BaAu2Al4 (Cmmm)
functional: ML-r2SCAN
unscreened plasma energy of free electrons: 5.90 eV

Zr6GaSn2 (P-62m)
functional: ML-r2SCAN
unscreened plasma energy of free electrons: 2.88 eV